Machine-learning estimates for real and hypothetical materials

RuY on amorphous Al2O3 with 7 O/nm² between them; ML-r2SCAN meta-GGA (remark: a learned potential made the glass; this method failed a lab check); effective work function 3.49 eV
NaAg3HfS4 (space group P-43m, No. 215), sulfur vacancy, at the allowed chemical potentials that minimize its formation energy; ML-r2SCAN+rVV10 with HSE06 band edges (remark: further charges may be stable); formation energy with Fermi level in mid gap 2.39 eV
CaAl2Te4 (space group P4/nbm, No. 125), beryllium substitutional on aluminum; ML-HSE06 hybrid DFT (remark: further charges may be stable); transition level above valence band (0/-1) 0.11 eV
Ba4AlTaSe8 (space group R3, No. 146); ML-r2SCAN meta-GGA; hole mass 1.89 m_e
AgAsO3 (space group R-3, No. 148); ML-DD-r2SCANH with spin-orbit coupling; estimated band gap 3.05 eV
Cr3N4 (space group P-3m1), neutral N vacancy, N-rich; ML-r2SCAN meta-GGA; formation energy 0.64 eV
CoTeO4 (space group P-1, No. 2), (001)-oriented surface; ML-r2SCAN meta-GGA; ionization energy 5.89 eV
Ca2Mg3Ga5NO11 (space group P3m1, No. 156), (11-20)-oriented surface; ML-r2SCAN meta-GGA; ionization energy 4.95 eV